Predictions of a model fitted to DFT for real and hypothetical materials (not calculations)

Q: What does ML-r2SCAN+rVV10 give for a cubic HfC(100)/CdI2-type PdTe2(0001) junction?
A: The shortest film–substrate distance is 2.34 angstrom.